compound	symmetry	system	theory	remark	result
CeTl3Ir2F17	Pmmm, No. 47	native Tl interstitial (Tl_i), growth conditions most conducive to defect formation	ML-r2SCAN with HSE06 band edges	further charges may be stable	ΔHf (EF = E_VBM + Eg/2) 0.44 eV
ZrNiSn	F-43m, No. 216	H interstitial (H_i), growth conditions most conducive to defect formation	ML-r2SCAN with HSE06 band edges	further charges may be stable	ΔHf (EF = E_VBM + Eg/2) 0.89 eV
CdBe2Te3	Fdd2, No. 43	substitutional As impurity at the Te site (As_Te)	an ML model of the study of a defect (r2SCAN, against HSE06's band edges, with one trapped carrier's self-interaction removed)	further charges may be stable	energy of formation of the defect with the Fermi energy at the gap centre, in the growth limit that favours it -0.10 eV
SrZn2O3	Fddd, No. 70	Si interstitial (Si_i)	an ML model of the study of a defect (r2SCAN, against HSE06's band edges)	further charges may be stable	energy of formation of the defect with the Fermi energy at the gap centre, in the growth limit that favours it 2.56 eV
Sr3Si2As4	C2/c, No. 15	substitutional P impurity at the As site (P_As), growth conditions most conducive to defect formation	ML-r2SCAN+rVV10 with HSE06 band edges	further charges may be stable	ΔHf (EF = E_VBM + Eg/2) 0.04 eV
BaYCuSe3	Cmcm, No. 63	F interstitial (F_i)	an ML model of the study of a defect (r2SCAN, against HSE06's band edges)	further charges may be stable	energy of formation of the defect with the Fermi energy at the gap centre, in the growth limit that favours it 1.52 eV
Cu2CdGeSe4	I-42m	Al on Ge's site, in the growth that favours it most	ML-r2SCAN with HSE06 band edges	further charges may be stable	ΔHf (EF = E_VBM + Eg/2) 0.41 eV
SiSe2	I-42d	Se on Si's site, in the growth that favours it most	ML-r2SCAN with HSE06 band edges	further charges may be stable	ΔHf (EF = E_VBM + Eg/2) 1.59 eV
SiTe2Se2	Pca2_1, No. 29	antisite Te on the Se sublattice (Te_Se), growth conditions most conducive to defect formation	ML-r2SCAN with HSE06 band edges	further charges may be stable	ΔHf (EF = E_VBM + Eg/2) 0.02 eV
palmierite-type Sr3V2O8	-	substitutional N impurity at the O site (N_O), growth conditions most conducive to defect formation	ML-r2SCAN with HSE06 band edges	further charges may be stable	ΔHf (EF = E_VBM + Eg/2) 2.08 eV
AlS	R3m, No. 160	Cu interstitial (Cu_i)	an ML model of the study of a defect (r2SCAN+rVV10, against HSE06's band edges)	further charges may be stable	energy of formation of the defect with the Fermi energy at the gap centre, in the growth limit that favours it 1.12 eV
AlInS3	Pnma, No. 62	native S interstitial (S_i), growth conditions most conducive to defect formation	ML-r2SCAN+rVV10 with HSE06 band edges	further charges may be stable	ΔHf (EF = E_VBM + Eg/2) 1.53 eV
NaReN2	P6_3/mmc, No. 194	native Na interstitial (Na_i), growth conditions most conducive to defect formation	ML-r2SCAN with HSE06 band edges	further charges may be stable	ΔHf (EF = E_VBM + Eg/2) 5.56 eV
ZrS2	P-3m1, No. 164	substitutional Al impurity at the Zr site (Al_Zr), growth conditions most conducive to defect formation	ML-r2SCAN+rVV10 with HSE06 band edges	further charges may be stable	ΔHf (EF = E_VBM + Eg/2) 1.00 eV
Cu2InBSe4	I-4	Sn on In's site, in the growth that favours it most	ML-r2SCAN with HSE06 band edges	further charges may be stable	ΔHf (EF = E_VBM + Eg/2) 0.82 eV